Estimates, from a fitted model

For each compound: ML-estimated Young's modulus [GPa]; ML-estimated volume per atom V₀ [Å^3]; ML-estimated bulk modulus B [gigapascals]
Cu₁.₈S₀.₉₇Se₀.₀₃: 67, 15.4, 84
Al5Co4B: 240, 11.9, 167
YMn₁.₁₇Fe₀.₈₃Si₂: 180, 15.5, 115
MgHoSi: 130, 21, 72
Tm₂LaSbP₂: 110, 26, 79
Ir₀.₂₉Ru₀.₇₁ (P6₃/mmc, no. 194): 490, 13.7, 324
Hf₄MnON₄: 290, 12.1, 221
Nb₂NTi: 230, 14.0, 210
Ti₀.₄V₀.₆C: 480, 9.7, 262
Mn₂GeSi: 210, 12.9, 136
In₃Eu: 63, 26, 48.1
RhCo₅: 220, 11.6, 194
V₂Ge₀.₁₈P₀.₈₂C: 330, 11.2, 217
silicon(II) sulfide: 51, 22, 28.2
BaZr₀.₉Hf₀.₁O₃: 240, 14.7, 156
O₇Sc₁.₁Si₂Yb₀.₉: 200, 12.0, 158